These calculated values have been blurred a little, so none is exact.

Within the approximate r²SCAN with HSE06 band edges approximation, the Schottky barrier height for electrons for the In2AsP(001)/RhIn interface (remark: this method failed its lab check) takes the value about 0.21 eV.
The short answer is that the approximate r²SCAN+rVV10 ideal work of separation for Sr3As4(010) with a TiN(100) overlayer (remark: this method failed a lab check: work of separation) is 0.38 J/m^2.
Using approximate r2SCAN, we find that the interfacial segregation energy relative to bulk AlAs for Sn substituting for Al or Ga at the AlAs/GaAs(001) interface (sheet concentration of 1.56×10¹⁴ atoms/cm²) is 0.0 eV.
The ΔE for solute transfer (bulk GaN → bulk AlN) obtained with approximate HSE06 for the AlN/GaN(0001) heterojunction with an interfacial Cl interstitial (sheet concentration of 2.85×10¹⁴ atoms/cm²) is about 0.0 eV.
Approximate r2SCAN energy barrier for three-dimensional migration for Al migration by the interstitial mechanism in MgO (Fm-3m, rock-salt, charge +3): 1.01 eV.
Modelling interstitial Cr diffusion in cubic cadmium(II) telluride (F-43m, cubic, zinc-blende, singly positive, unpaired electrons: 5) (remark: The lowest form's or the saddle's largest moves, in the smaller cell and then in HSE06, add up to over 0.8 Å, so HSE06's value is less sure) with approximate r2SCAN, one finds that the energy barrier for three-dimensional migration is about 0.18 eV.
If approximate r2SCAN is used for Si0.5Ge0.5 on (111) Si with B substitution for either Ge or Si at the interface (sheet concentration of 0.65×10¹⁴ atoms/cm²) (remark: the alloy is an ordered stand-in), the resulting dopant segregation energy (interface minus Si bulk) is -0.23 eV.
We report the approximate r2SCAN valence band offset (Si0.5Ge0.5 relative to Ge) for the interface between the Si0.5Ge0.5 film and the Ge(001) substrate (remark: the alloy is an ordered stand-in) as -0.02 eV.
Next is the interface between the GaAs film and the Ge(001) substrate, where approximate HSE06 puts the conduction band offset (GaAs relative to Ge) at about -0.30 eV.
As for the Al-F pair (Al_Ti–F_O) in anatase (titania), the pairing energy ((Al_Ti–F_O)^+ from Al_Ti^0 + F_O^+, positive means attraction) with approximate r2SCAN comes out at about 0.11 eV.
The approximate r²SCAN+rVV10 with HSE06 band edges Schottky barrier height for electrons for the interface between V(110) and LiCl(110) (rock salt structure) is 2.5 eV.
The approximate r2SCAN prediction for the ΔE_seg (deepest site) of C-doped Ir at 900 K is about -1.60 eV.
The approximate HSE06 functional places the pairing energy (neutral pair from neutral constituents, positive means attraction) for the Nb-O pair (Nb_Hf–O_i) in monoclinic hafnium dioxide (P21/c, monoclinic) at about 1.5 eV.
